These calculated values have been blurred a little, so none is exact

approximate HSE06 hybrid DFT gives the (Cl_O + N_O) complex in monoclinic ZrO₂ (remark: Cl_O–N_O(+6) may not be converged; Cl_O–N_O(+5) may not be converged) an E(+6/+5) - E_VBM of 0.7 eV.
approximate HSE06 hybrid DFT predicts that the (Cd_Ga + V_Ga) complex in alpha-GaN (remark: Cd_Ga–v_Ga(+2) can rearrange into a lower defect; the host may rearrange around Cd_Ga–v_Ga(+2); Cd_Ga–v_Ga(+1) can rearrange into a lower defect; the host may rearrange around Cd_Ga–v_Ga(+1); Cd_Ga–v_Ga can rearrange into a lower defect) has an E(+2/+1) - E_VBM of 0.53 eV.
approximate HSE06 hybrid DFT gives the (Zr_Al + Zr_Al) complex in alpha-Al₂O₃ an E(-1/-2) - E_VBM of 7.9 eV.
approximate HSE06 hybrid DFT gives the (Ca_Hf + Sr_Hf) complex in monoclinic HfO₂ an association energy (positive = bound) for Ca_Hf⁻² + Sr_Hf⁻² -> (Ca_Hf–Sr_Hf)⁻⁴ of -0.71 eV.
approximate HSE06 hybrid DFT gives the (Ge_Si + V_C) complex in 4H-SiC an association energy (positive = bound) for Fermi energy at the conduction band edge of 0.54 eV.
approximate HSE06 hybrid DFT gives the (Cd_In + S_P) complex in cubic InP (F4̄3m) an association energy (positive = bound) for neutral pair from neutral constituents of 1.55 eV.
approximate HSE06 hybrid DFT gives the (Mg_Hf + V_O) complex in ordered Hf₀.₅Zr₀.₅O₂ (Pc) (ordered alloy phase) (remark: the host may rearrange around Mg_Hf–v_O(+2); a lower state of Mg_Hf–v_O(+2) may be missing; the host may rearrange around Mg_Hf(0)) an association energy (positive = bound) for Mg_Hf⁰ + V_O⁺² -> (Mg_Hf–V_O)⁺² of 1.39 eV.
approximate HSE06 hybrid DFT predicts that the (B_Si + Pt_Si) complex in c-Si has an acceptor ionization energy (0/-1) of 0.37 eV.
approximate HSE06 hybrid DFT gives the (Ti_Ga + Oᵢ) complex in monoclinic Ga₂O₃ an E_CBM - E(+2/+1) of 3.24 eV.
approximate HSE06 hybrid DFT gives P on Si's site next to interstitial H in alpha-quartz SiO2 (P3221) an association energy (positive = bound) for neutral pair from neutral constituents of 3.74 eV.